These calculated values have been blurred a little, so none is exact

hexagonal GaN, interstitial N atom and C on the Ga sublattice on neighbouring sites by approximate HSE06 → depth of the +3/+2 level below the CBM 2.49 eV
MgO (space group Fm-3m), Li_Mg-N_O pair by approximate HSE06 → 0/-1 level below the conduction band minimum 5.22 eV
diamond cubic Si, Ga substituting for Si directly beside Se at a site normally held by Si by approximate HSE06 → +1/0 thermodynamic level below the CBM 0.06 eV
wurtzite AlN, Ca_Al substitutional defect in the first coordination shell of substitutional Be on the Al site by approximate HSE06 → transition level below conduction band (0/-1) 4.4 eV
polar orthorhombic HfO2, substitutional Mg on the Hf site and one La atom in place of a host Hf atom side by side by approximate HSE06 → -1/-3 thermodynamic level below the CBM 4.38 eV
monoclinic ZrO2, Mg on Zr's site next to Ti on Zr's site by approximate HSE06 (remark: the host may rearrange around Mg_Zr–Ti_Zr(+2); the host may rearrange around Mg_Zr–Ti_Zr(+1)) → ε(+2/+1) measured down from the conduction band edge 4.61 eV
cuprite Cu2O, Cl on O's site next to Zn on Cu's site by approximate HSE06 (remark: Cl_O–Zn_Cu(+2) is lower with its parts further apart) → +2/+1 level below the conduction band minimum 1.31 eV
h-BN (space group P63/mmc), N_B substitutional defect in the first coordination shell of substitutional Al on the B site by approximate HSE06 → distance of the +2/+1 level below the conduction band 5.48 eV
2H-MoS2 (space group P63/mmc), interstitial H paired with one F atom in place of a host S atom at nearest-neighbour distance by approximate HSE06 → energy of the +2/0 transition below the conduction band bottom 1.43 eV
hexagonal La2O3 (space group P-3m1), nearest-neighbor pair of substitutional strontium on the lanthanum sublattice and nitrogen at an oxygen site by approximate HSE06 → E_C − ε(-1/-2) 2.69 eV
diamond, Al_C substitutional defect in the first coordination shell of the S_C substitutional defect by approximate HSE06 → +1/0 thermodynamic level below the CBM 1.32 eV
HfSiO4 (space group I41/amd), yttrium in place of one hafnium atom beside a N_O substitution by approximate HSE06 (remark: the host may rearrange around N_O–Y_Hf(+1)) → ε(+1/0) measured down from the conduction band edge 5.54 eV
zinc-blende AlAs, C_As-V_As complex by approximate HSE06 → transition level below conduction band (+2/0) 1.1 eV